Estimates for ideal, clean interfaces

## cubic V3Sn (100) grown on cubic CaO (100)
ML-r2SCAN+rVV10 results
remark: this method failed a lab check: work of separation
separation work: 1.7 J/m^2

## antifluorite Ir2P (100) grown on fcc Ni (100)
ML-r2SCAN+rVV10 results
separation work: 5.2 J/m^2

## orthorhombic HfSi2 (001) grown on tetragonal Ba2PbO4 (110)
ML-r2SCAN+rVV10 results
remark: this method failed a lab check: work of separation
separation work: 2.8 J/m^2

## tetragonal Ti4O5 (001) grown on cubic Pd13Te3 (100)
ML-r2SCAN+rVV10 results
separation work: 2.6 J/m^2